Estimated by a model fitted to DFT

Within surrogate HSE06, a Li_Al substitution next to an Al vacancy in alpha-Al2O3 (remark: shallow levels aren't counted) is found to have a transition level above valence band (-2/-3) of 2.15 eV.

Within estimated HSE06, a complex of a Be_C substitution and a Co_i interstitial in diamond (C) (remark: shallow levels aren't counted) is found to have a transition level for 0/-1 relative to the VBM of 1.6 eV.

Within ML-HSE06, a complex of Cl at a Te site and a Li atom at an interstitial site in zinc-blende CdTe (remark: shallow levels aren't counted) is found to have a position of the +2/0 level above the VBM of 1.38 eV.

Within ML-estimated HSE06, the W_Hf-Li_i pair in monoclinic HfO2 (remark: shallow levels aren't counted) is found to have a +2/+1 level, VBM-referenced of 3.27 eV.

One B atom in place of a host In atom paired with one Si atom in place of a host O atom at nearest-neighbour distance in bixbyite In2O3 was studied in surrogate HSE06 (remark: shallow levels aren't counted), where its ε(+4/+2) referenced to the valence band edge equals 1.94 eV.

Substitutional Sr on the Ga sublattice diffusing with a Ga vacancy in the -4 charge state in Ga2O3 [C2/m] (β-phase) was studied in surrogate r2SCAN, where its hopping barrier for long-range diffusion equals 2.4 eV.

The first-neighbour pair formed by the Al-on-Zr substitution and a vacancy on the O sublattice in HfZrO4 [Pc] (an ordered alloy) was studied in ML-estimated HSE06, where its binding energy of the complex formed via Al_Zr(-1) + v_O(0) → Al_Zr–v_O(-1) equals 0.18 eV.

F on interstitial sites in NiSi [Pnma] (orthorhombic) was studied in ML-estimated r2SCAN, where its energy barrier for diffusion (excluding formation) equals 0.56 eV.